Estimates, from a fitted model

For each compound: ML-estimated coefficient of thermal conductivity [W/(m K)]; ML-estimated Young's modulus E [GPa]; ML-estimated compression modulus [GPa]; ML-estimated atomic volume [Å³]
InSiAs3 | 2.4, 72, 58, 23
Mg(GaTe2)2 | 2.1, 41.3, 30.4, 31
KHoO2 | 5.3, 139, 86, 15.9
Ge3P4 | 9, 90, 52, 21
In0.26Al0.74As | 10, 95, 71, 24
Bi2Te2Se0.96O0.04 | 0.8, 48.1, 39.5, 32
Fe0.95Cu0.05 | 64, 190, 154, 11.9
NaSb2 | 1.5, 27.8, 23.4, 31